A fitted model's guesses for materials that may not exist.

We ran ML-HSE06 on Hf2Zr6Sc6Si2O29 (space group R3) and found that its estimated band gap is 5.7 eV.